Rough figures, taken from calculations and perturbed at random

monoclinic HfO2, In_Hf substitutional defect with Nb at a site normally held by Hf as its nearest neighbour by approximate HSE06 => (0/-1) level measured from the valence band maximum 3.58 eV
4H-SiC, Sc on Si's site next to interstitial O by approximate HSE06 => position of the -1/-3 level above the VBM 2.89 eV